Values estimated by a neural network for materials that may not exist.

[ML-r²SCAN] Al1 Au1 Sr1 (P4/nmm): interband ε2 (1.5 eV) = 14.9
[ML-r²SCAN] Cr2 Ga1 Ni6 P4 (Pm): interband ε2 (1.5 eV) = 25.8
[ML-r²SCAN] Co3 Cr1 Ge5 Rh4 Ti3 (P4/mmm): interband ε2 (1.5 eV) = 25.7
[ML-r²SCAN] As1 Pt1 Te1 (P21/c): interband ε2 (1.5 eV) = 15.2
[ML-r²SCAN] B2 Co1 Fe4 Rh1 (P-4m2): interband ε2 (1.5 eV) = 28.9
[ML-r²SCAN] Ga9 Ni3 Y2 (Cmcm): interband ε2 (1.5 eV) = 35.4
[ML-r²SCAN] As8 In6 Sc1 Si2 Y3 (Pmm2): interband ε2 (1.5 eV) = 17.3
[ML-r²SCAN] YAl7CuIr4 (P-6): interband ε2 (1.5 eV) = 22.6
[ML-r²SCAN+rVV10] PdSiAs4 (Cmc21): interband ε2 (1.5 eV) = 21.6
[ML-r²SCAN] Ga1 Ir1 Mn1 (Pm-3m): interband ε2 (1.5 eV) = 20.7
[ML-r²SCAN] Ir2NbSi (Cmcm): interband ε2 (1.5 eV) = 26.4
[ML-r²SCAN] In2 Pd1 Ti5 (I4/mmm): interband ε2 (1.5 eV) = 26.5
[ML-r²SCAN] Cu2 Pd1 Pt2 (R-3m): interband ε2 (1.5 eV) = 24.5
[ML-r²SCAN] RuMg2Sn6 (P-3m1): interband ε2 (1.5 eV) = 36.6
[ML-r²SCAN] Hg1 Ir1 (P4/mmm): interband ε2 (1.5 eV) = 18.9
[ML-r²SCAN] Ca1 Cr4 Ga1 Se8 (F-43m): interband ε2 (1.5 eV) = 2.68